Surrogate-model predictions

With ML-DFT-HSE06, we obtain for P on C's site next to Pt on Si's site in 4H-SiC (P63mc) (remark: shallow levels aren't counted) an ε(-/0) − Ev of 2.03 eV.
Calculations on the arsenic-bromine pair (As(Zn)–Br(O)) in zincite (ZnO) with ML-predicted DFT-HSE06 (remark: shallow levels aren't counted) yield an ε(+/2+) − Ev of 2.44 eV.
With ML-DFT-HSE06, we obtain for the vacancy-hydrogen pair (v(O)–H(i)) in alpha-quartz SiO2 (P3221) (remark: shallow levels aren't counted) an ε(+/3+) − Ev of 1.3 eV.
With ML-estimated DFT-HSE06, we obtain for S on O's site next to Se on O's site in beta-Ga2O3 (C2/m) (remark: shallow levels aren't counted) an ε(2+/4+) − Ev of 0.96 eV.